| Compound | Symmetry | Theory | Ionic permittivity |
|---|---|---|---|
| CsGdS<sub>2</sub> | P6<sub>3</sub>/mmc | ML-r2SCAN and r2SCAN+rVV10 | 6.8 |
| Ga2OSe2 | R-3m | ML-r²SCAN | 4.04 |
| AgBC<sub>2</sub>O<sub>6</sub> | C2/c | ML-r²SCAN | 3.13 |
| Ag<sub>2</sub>CaO<sub>4</sub>Ti | I222 | ML-r²SCAN | 8.4 |